Estimates from a network trained on simulations for materials that may not exist (not simulated directly):

formula & symmetry & functional & r2SCAN gap with the coupling [eV] \\
\hline
rhombohedral Ge2 Re6 S11 & R$\bar{3}$c & ML-r²SCAN + spin-orbit coupling & 1.22 \\